Predictions of a model fitted to DFT for possibly hypothetical materials (not simulated directly)

Task: estimate the ML-r2SCAN meta-GGA result for the Li2TlTaS4 (105) surface in I-42m.
Answer: surface energy 0.2 J/m2

Task: estimate the ML-r2SCAN meta-GGA result for the (100) surface of Mg2BeO3 in C2/c.
Answer: surface energy 0.9 J/m2